## junction between K0.5Ag0.5TaO3 and K0.5Ag0.5NbO3, (001) orientation, at the in-plane lattice constant of SrTiO3
an ML model of a dielectric-dependent hybrid + SOC results
remark: this method failed a lab check
band offset VBM(K0.5Ag0.5TaO3) − VBM(K0.5Ag0.5NbO3): -0.2 eV

## K0.5Ag0.5NbO3/PbSnO3 on SrTiO3(001)
an ML model of a dielectric-dependent hybrid + SOC results
remark: this method failed a lab check
band offset VBM(K0.5Ag0.5NbO3) − VBM(PbSnO3): -0.1 eV